Surrogate-model predictions

{"formula": "monoclinic HfO2", "sg": "P21/c", "case": "Zr on Hf's site next to interstitial Co", "xc": "ML-DFT-HSE06", "E_bind (Fermi level at the host's own trapped hole's level, > 0 is attractive) [eV]": 0.07}
{"formula": "alpha-Al2O3", "sg": "R-3c", "case": "C on O's site next to interstitial Co", "xc": "estimated DFT-HSE06", "E_bind (C(O)^{6+} + Co(i)^{2+} ⇌ (C(O)–Co(i))^{8+}, > 0 is attractive) [eV]": -2.97}
{"formula": "monoclinic ZrO2", "sg": "P2_1/c", "case": "vacancy-mediated Be diffusion on the Zr sublattice, charge state -6", "xc": "ML-predicted DFT-r2SCAN", "migration barrier [eV]": 1.83}